Estimated by a model fitted to DFT

Crystal & Symmetry & System & Method & Remark & Ε(+1/0) above the valence band maximum [eV] \\
\hline
diamond cubic Si & Fd-3m & Sr on Si's site next to interstitial Li & ML-HSE06 & shallow levels aren't counted & 0.52 \\